According to ML-r2SCAN+rVV10, I41md NbP(103) on P63/mmc Zr3Al3C5(0001), fit 2 (remark: this method failed a lab check) has a work of separation of 2.65 J/m². According to ML-r2SCAN+rVV10, R-3m BaTiF6 (01-12) on a Cmcm Al2TiO5 (010) substrate (remark: this method failed a lab check) has a work of separation of 0.79 J/m². According to ML-r2SCAN+rVV10, P41212 Ti5Si4 (001) on a R3c BaB2O4 (11-20) substrate (remark: this method failed a lab check) has a work of separation of 1.34 J/m². According to ML-r2SCAN+rVV10, Pcca BiGaO3(100) on Fd-3m La2Zr2O7(110) (remark: this method failed a lab check) has a work of separation of 1.04 J/m². At the ML-r2SCAN+rVV10 level, Fd-3m NdMg2 (111) on a Pnma IrSi (011) substrate (remark: this method failed a lab check) shows a work of separation of 3.15 J/m². At the ML-r2SCAN+rVV10 level, Fdd2 Sr3P4(110) on F-43m GaAs(100), fit 2 (remark: this method failed a lab check) shows a work of separation of 1.03 J/m². According to ML-r2SCAN+rVV10, P4/nmm ZrSiSe(001) on R-3m KLaO2(0001) (remark: this method failed a lab check) has a work of separation of 0.35 J/m². At the ML-r2SCAN+rVV10 level, Fm-3m Co2MnSi(110) on Pnma SrHfO3(001) (remark: this method failed a lab check) shows a work of separation of 1.50 J/m². At the ML-r2SCAN+rVV10 level, P63/mmc AlTi4N3 (0001) on a Pm-3m FeRh (111) substrate (remark: this method failed a lab check) shows a work of separation of 4.97 J/m². According to ML-r2SCAN+rVV10, P42/n Zr3Si (100) on a Pa-3 RuS2 (100) substrate (remark: this method failed a lab check) has a work of separation of 3.45 J/m². According to ML-r2SCAN+rVV10, Pm-3m YZn (100) on a Fm-3m LaN (100) substrate (remark: this method failed a lab check) has a work of separation of 1.78 J/m². At the ML-r2SCAN+rVV10 level, P21/m HfSe3 (001) on an I41/amd Zr9S2 (001) substrate (remark: this method failed a lab check) shows a work of separation of 2.81 J/m². According to ML-r2SCAN+rVV10, P63/mmc Dy (0001) on a Fm-3m MgO (100) substrate (remark: this method failed a lab check) has a work of separation of 0.95 J/m². At the ML-r2SCAN+rVV10 level, P-4m2 InGaSb2 (100) [zincblende (110)] on a Pna21 MgGeN2 (010) substrate (remark: this method failed a lab check) shows a work of separation of 0.96 J/m². At the ML-r2SCAN+rVV10 level, P6/mmm LaCu2 (10-11) on a Fm-3m Cs2TeCl6 (111) substrate (remark: this method failed a lab check) shows a work of separation of 1.14 J/m². At the ML-r2SCAN+rVV10 level, Cmcm Pd3S (001) on an I-42m Cu2HgGeS4 (110) substrate (remark: this method failed a lab check) shows a work of separation of 1.56 J/m². At the ML-r2SCAN+rVV10 level, P4/nmm CaHBr (001) on a Cmcm NiB (010) substrate (remark: this method failed a lab check) shows a work of separation of 0.38 J/m². According to ML-r2SCAN+rVV10, Fm-3m VN (100) on an I41/amd HfSiO4 (110) substrate (remark: this method failed a lab check) has a work of separation of 0.96 J/m². According to ML-r2SCAN+rVV10, Pnma GeS (100) on a Pm-3m ZrRh3 (110) substrate (remark: this method failed a lab check) has a work of separation of 3.02 J/m². According to ML-r2SCAN+rVV10, Pnnm InS(010) on Pm-3m SrTiO3(100) (remark: this method failed a lab check) has a work of separation of 0.74 J/m². According to ML-r2SCAN+rVV10, P-3m1 MgBe2N2 (0001) on a P63/mmc Zr (0001) substrate (remark: this method failed a lab check) has a work of separation of 1.96 J/m². According to ML-r2SCAN+rVV10, Cmcm YGe3 (001) on a P-3m1 HfS2 (0001) substrate (remark: this method failed a lab check) has a work of separation of 0.58 J/m². According to ML-r2SCAN+rVV10, I4/mmm Ba2ZnN2 (001) on a Cmce BaSiN2 (010) substrate (remark: this method failed a lab check) has a work of separation of 1.02 J/m². At the ML-r2SCAN+rVV10 level, Fd-3m La2Zr2O7 (110) on a F-43m GaAs (111)B substrate, lattice match 3 (remark: this method failed a lab check) shows a work of separation of 0.89 J/m².